Surrogate-model predictions

At the surrogate r²SCAN+rVV10 level, the P4/nmm LaSF(101)/Pnma SrHfO₃(010) interface shows a work of separation (WoS) of 1.32 J/m2.

According to surrogate r²SCAN+rVV10, the Pm3̄m YZn(110)/Fm3̄m Ac(111) interface has a work of separation (WoS) of 1.75 J/m2.

At the surrogate r²SCAN+rVV10 level, BaO-terminated BaZrO₃(001) with a Pb(001) overlayer (remark: this method failed a lab check: a work of adhesion's change between two substrates) shows an interfacial cleavage energy of 0.49 J/m2.

According to surrogate r²SCAN+rVV10, the I4/mmm HfH₂(101)/Pnma NiSi(111) interface has a work of separation (WoS) of 3.07 J/m2.

At the surrogate r²SCAN+rVV10 level, the P3̄1c Ti₆O(101̄0)/P3̄m1 CaZn₂P₂(0001) interface (remark: this method failed a lab check: work of separation) shows a work of separation (WoS) of 2.98 J/m2.

At the surrogate r²SCAN+rVV10 level, the P6₃/mmc Zr₂InN(0001)/Fm3̄m Al(110) interface shows a work of separation (WoS) of 3.44 J/m2.

According to surrogate r²SCAN+rVV10, the I4/mcm Mo₅Ge₃(110)/Cmcm Al₂TiO₅(010) interface (remark: this method failed a lab check: work of separation) has a work of separation (WoS) of 1.31 J/m2.

At the surrogate r²SCAN+rVV10 level, the Pm3̄m Fe₄N(111)/Fm3̄m YB₁₂(111) interface shows a work of separation (WoS) of 6.23 J/m2.

At the surrogate r²SCAN+rVV10 level, the Pm3̄m LaMg(110)/P4̄m2 Si₃Ge(110) [diamond structure (100)] interface (remark: this method failed a lab check: work of separation) shows a work of separation (WoS) of 2.71 J/m2.

At the surrogate r²SCAN+rVV10 level, the P6₃/mmc MoTe₂(0001)/Fm3̄m K₂O(111) interface shows a work of separation (WoS) of 0.23 J/m2.

At the surrogate r²SCAN+rVV10 level, P-3m1 PtSe2(0001) on Pm-3n Nb3Au(111) shows a work of separation (WoS) of 2.57 J/m2.

At the surrogate r²SCAN+rVV10 level, the Fm3̄m Co(110)/Pn3̄m Cu₂O(111) interface (remark: this method failed a lab check: work of separation) shows a work of separation (WoS) of 2.46 J/m2.

According to surrogate r²SCAN+rVV10, the P6̄m2 ZrTe(101̄0)/Im3̄m Cr(110) interface has a work of separation (WoS) of 1.64 J/m2.

At the surrogate r²SCAN+rVV10 level, the Cmcm Zr₃AlN(001)/P4₂/nmc Nb₄O₅(201) interface shows a work of separation (WoS) of 2.93 J/m2.

At the surrogate r²SCAN+rVV10 level, the R3̄m Pt₂Te₃(0001)/Im3̄m Nb(111) interface shows a work of separation (WoS) of 1.99 J/m2.

At the surrogate r²SCAN+rVV10 level, the P6₃/mmc PdTe(101̄0)/P6₃/m Nb₃Se₄(101̄0) interface shows a work of separation (WoS) of 1 J/m2.